Surrogate-model predictions

With estimated r2SCAN+rVV10, we obtain for Nb$_3$Si$_2$(111) with a Pb(100) overlayer a work of interfacial separation of 2.19 J m⁻². With estimated r2SCAN+rVV10, we obtain for Fm-3m NbC(100) on F-43m InP(110) (remark: this method failed a lab check: work of separation) a work of interfacial separation of 0.83 J m⁻². With estimated r2SCAN+rVV10, we obtain for PtO$_2$(010) with a TlBiTe$_2$(0001) overlayer a work of interfacial separation of 1.19 J m⁻². With estimated r2SCAN+rVV10, we obtain for Ti(10$\bar{1}$1) with a Zr$_3$Te(100) overlayer a work of interfacial separation of 3.36 J m⁻². Calculations on HfN(100) with a Nb$_3$Si$_2$(100) overlayer with estimated r2SCAN+rVV10 yield a work of interfacial separation of 2.54 J m⁻². Calculations on RbCaF$_3$(100) with a GeAsSe(001) overlayer with estimated r2SCAN+rVV10 yield a work of interfacial separation of 0.27 J m⁻². Calculations on Im-3m W(110) on P63/mmc NiSb(10-11) with estimated r2SCAN+rVV10 yield a work of interfacial separation of 3.64 J m⁻². With estimated r2SCAN+rVV10, we obtain for Pm-3m FeRh(100) on Fm-3m CaS(100) (remark: this method failed a lab check: work of separation) a work of interfacial separation of 1.28 J m⁻². Calculations on Sb$_2$Se$_3$(100) with a HfTe$_3$(001) overlayer with estimated r2SCAN+rVV10 (remark: this method failed a lab check: work of separation) yield a work of interfacial separation of 0.26 J m⁻². Calculations on Pd(100) with a NiB(111) overlayer with estimated r2SCAN+rVV10 yield a work of interfacial separation of 4 J m⁻². With estimated r2SCAN+rVV10, we obtain for rhombohedral Al$_2$O$_3$(0001) with a PtSn$_2$(111) overlayer (remark: this method failed a lab check: work of separation) a work of interfacial separation of 1.29 J m⁻². Calculations on cubic BN(110) with a Ta$_3$B$_2$(100) overlayer with estimated r2SCAN+rVV10 (remark: this method failed a lab check: work of separation) yield a work of interfacial separation of 2.16 J m⁻². With estimated r2SCAN+rVV10, we obtain for Ag(100) with a Zr(0001) overlayer a work of interfacial separation of 3.02 J m⁻². With estimated r2SCAN+rVV10, we obtain for TiSi$_2$(001) [Fddd] with a fcc Co(100) overlayer a work of interfacial separation of 4.78 J m⁻². Calculations on BeO$_2$H$_2$(001) with an Ag$_2$O(110) overlayer with estimated r2SCAN+rVV10 yield a work of interfacial separation of 0.77 J m⁻². With estimated r2SCAN+rVV10, we obtain for HfN(001) with a Pd(001) overlayer (remark: this method has passed no lab check, and failed one on pairs that react) a work of separation (WoS) of 4.04 J m⁻². Calculations on Co$_2$B(101) with a TiO(20$\bar{1}$) overlayer with estimated r2SCAN+rVV10 yield a work of interfacial separation of 3.48 J m⁻². Calculations on Ta$_3$B$_2$(111) with a ThIr$_5$(10$\bar{1}$0) overlayer with estimated r2SCAN+rVV10 yield a work of interfacial separation of 6.12 J m⁻². Calculations on AuSn$_4$(001) with a TiAl(001) overlayer with estimated r2SCAN+rVV10 yield a work of interfacial separation of 3.23 J m⁻². Calculations on Rh(111) with a MgAg(110) overlayer with estimated r2SCAN+rVV10 yield a work of interfacial separation of 3.48 J m⁻². Calculations on YOF(0001) with a ThNi$_2$(10$\bar{1}$0) overlayer with estimated r2SCAN+rVV10 (remark: this method failed a lab check: work of separation) yield a work of interfacial separation of 0.69 J m⁻². Calculations on Fd-3m SrPd2(100) on Fm-3m ScS(100) with estimated r2SCAN+rVV10 yield a work of interfacial separation of 1.5 J m⁻². Calculations on Bi(0001) on Mo-ended Mo3Si(001) (A15 structure) with estimated r2SCAN+rVV10 (remark: this method has passed no lab check, and failed one on pairs that react) yield a work of separation (WoS) of 2.03 J m⁻². Calculations on Ti-terminated Ti$_2$AlN(0001) with a Pt(001) overlayer with estimated r2SCAN+rVV10 (remark: this method has passed no lab check, and failed one on pairs that react) yield a work of separation (WoS) of 6.66 J m⁻². Calculations on P-43m Cu3TaSe4(100) on Pm-3m LaAlO3(100) with estimated r2SCAN+rVV10 yield a work of interfacial separation of 1.13 J m⁻². Calculations on LuRh$_2$(100) with a Mo(111) overlayer with estimated r2SCAN+rVV10 yield a work of interfacial separation of 4.42 J m⁻². Calculations on KNdTe$_2$(0001) with a Na$_2$S(111) overlayer with estimated r2SCAN+rVV10 yield a work of interfacial separation of 0.45 J m⁻². Calculations on monoclinic MoO$_2$(010) with a Ti$_3$AlC$_2$(0001) overlayer with estimated r2SCAN+rVV10 yield a work of interfacial separation of 3.91 J m⁻². With estimated r2SCAN+rVV10, we obtain for TiSi$_2$(010) [Cmcm] with a TiAl$_3$(001) overlayer a work of interfacial separation of 3.62 J m⁻². Calculations on Pm-3m TmIn3(100) on Pm-3m LuMg(111) with estimated r2SCAN+rVV10 yield a work of interfacial separation of 2.36 J m⁻². With estimated r2SCAN+rVV10, we obtain for I41md NbP(101) on I4/mcm RbN3(001) (remark: this method failed a lab check: work of separation) a work of interfacial separation of 0.7 J m⁻². Calculations on WO$_3$(010) with a Cu(001) overlayer with estimated r2SCAN+rVV10 (remark: this method failed a lab check: a work of adhesion's change between two substrates) yield a work of separation (WoS) of 0.86 J m⁻².